Surrogate-model predictions

[ML-predicted r2SCAN+rVV10] LuIr2(100) on top of SrNb4O6(001): separation work = 1.96 J/m^2
[ML-predicted r2SCAN+rVV10] CoPt(001) on top of ThIr5(0001): separation work = 5.37 J/m^2
[ML-predicted r2SCAN+rVV10] TaAs2(10-1) on top of V3Sb(111): separation work = 3.05 J/m^2
[ML-predicted r2SCAN+rVV10] Ibam V6Si5(010) on Fm-3m HfC(100): separation work = 2.95 J/m^2
[ML-predicted r2SCAN+rVV10] Pt2Te3(0001) on top of TiSi2(021) (Cmcm): separation work = 0.75 J/m^2
[ML-predicted r2SCAN+rVV10] Ca3PN(110) on top of SrHfO3(001): separation work = 0.83 J/m^2
[ML-predicted r2SCAN+rVV10] R-3m RbHoS2(0001) on Cmcm Ta3N5(001): separation work = 0.45 J/m^2
[ML-predicted r2SCAN+rVV10] Pm-3m TiRu(100) on R32 Ni3S2(10-11): separation work = 3.54 J/m^2
[ML-predicted r2SCAN+rVV10] Ti2AlN(0001) on top of BaZnOS(011) (remark: this method failed a lab check: work of separation): separation work = 1.71 J/m^2
[ML-predicted r2SCAN+rVV10] P6/mmm ThNi2(10-11) on Pm-3n Nb3Pt(100): separation work = 3.88 J/m^2
[ML-predicted r2SCAN+rVV10] KZnF3(100) on top of MoSe2(0001): separation work = 0.44 J/m^2
[ML-predicted r2SCAN+rVV10] Cd(0001) coating on ThO2(110) (remark: this method failed a lab check: a work of adhesion's change between two substrates): ideal work of separation (W_sep) = 0.68 J/m^2
[ML-predicted r2SCAN+rVV10] Rh(111) coating on N-terminated Ta2N(11−21) (remark: this method has passed no lab check, and failed one on pairs that react): ideal work of separation (W_sep) = 3.52 J/m^2
[ML-predicted r2SCAN+rVV10] Sr4As2O(001) on top of tetragonal HfO2(100): separation work = 0.89 J/m^2
[ML-predicted r2SCAN+rVV10] In(001) on top of YB2(10-10): separation work = 2.42 J/m^2
[ML-predicted r2SCAN+rVV10] I4/mcm Mo5Si3(101) on F-43m BeS(110) (remark: this method failed a lab check: work of separation): separation work = 1.37 J/m^2
[ML-predicted r2SCAN+rVV10] Pm-3m TiRe(110) on P-6m2 MoP(10-10): separation work = 4.86 J/m^2
[ML-predicted r2SCAN+rVV10] P63/mmc Re(0001) on Im-3m Nb(110): separation work = 5.2 J/m^2
[ML-predicted r2SCAN+rVV10] IrO2(100) on top of BaPd(010): separation work = 2.48 J/m^2
[ML-predicted r2SCAN+rVV10] cubic La(111) on top of Si(100) (remark: this method failed a lab check: work of separation): separation work = 2.98 J/m^2
[ML-predicted r2SCAN+rVV10] Ag(001) coating on YF3(010) (remark: this method failed a lab check: a work of adhesion's change between two substrates): ideal work of separation (W_sep) = 0.4 J/m^2
[ML-predicted r2SCAN+rVV10] NiSi2(110) on top of Cr2O3(01-12) (remark: this method failed a lab check: work of separation): separation work = 1.42 J/m^2
[ML-predicted r2SCAN+rVV10] KPrO2(10-14) on top of Cu2WS4(001): separation work = 0.54 J/m^2
[ML-predicted r2SCAN+rVV10] AlN(11-20) on top of monoclinic ZrO2(11-1): separation work = 1.7 J/m^2